Surrogate-model predictions

compound	case	method	migration barrier [eV]
CdTe	interstitial molybdenum (Moᵢ) diffusion, net charge 0	estimated r²SCAN	0.78